Surrogate-model predictions

| Formula | Symmetry | Case | Functional | Remark | Result |
|---|---|---|---|---|---|
| hexagonal lanthana | P$\bar{3}$m1, trigonal | Vac$_\text{La}$-mediated Re$_\text{La}$ diffusion, charge state -3 | ML-r²SCAN | - | migration barrier 2.09 eV |
| diamond cubic Si | Fd-3m | Ag on Si's site next to interstitial Co | ML-estimated HSE | - | binding energy (positive if they attract) (Ag_Si(-1) + Co_i(+1) → Ag_Si–Co_i(0)) 1.1 eV |
| α-Al2O3 | R-3c | Ag on Al's site next to Cu on Al's site | ML-HSE | shallow levels aren't counted | transition level above valence band (+1/0) 0.57 eV |
| 4H-SiC | P63mc | F on C's site next to interstitial vanadium (V, which isn't a vacancy) | estimated HSE | - | binding energy (positive if they attract) (F_C(0) + vanadium_i(-1) → F_C–vanadium_i(-1)) 2.73 eV |